Output of a DFT surrogate for possibly hypothetical materials (not first-principles results).

With ML-r²SCAN+rVV10, we obtain for calcium magnesium tungstate (P21/c, #14) an elastic stiffness constant C66 of 85.1 GPa.
With ML-r2SCAN, we obtain for C19P5 (Pmmm, #47) an E_coh per atom of 6.41 eV atom⁻¹.
Calculations on K3Sr2SbO6 (C2/m, #12) with ML-PBE0, of the electrons alone, at long wavelengths yield an index of refraction of 1.73.
With ML-r2SCAN, we obtain for V2IrSn2 (P4/mbm, #127) an avg. Im ε_inter for λ from 800 to 2500 nm of 25.5.